Output of a DFT surrogate for possibly hypothetical materials

1T-TaSe2 contact to BiOI monolayer by ML-r2SCAN+rVV10 -> unrelaxed W_sep 0.24 J/m2